# Neural-network predictions for materials that may not exist (not first-principles results)

When Tl4CaO3 [#166] (at 300 K) is calculated with ML-r2SCAN+U, the 90% thermal conductivity accumulation frequency is 177 cm⁻¹.
We ran ML-r2SCAN on Y2HfSe5 [#62] (at 300 K) and found that its 90% thermal conductivity accumulation frequency is 113 cm⁻¹.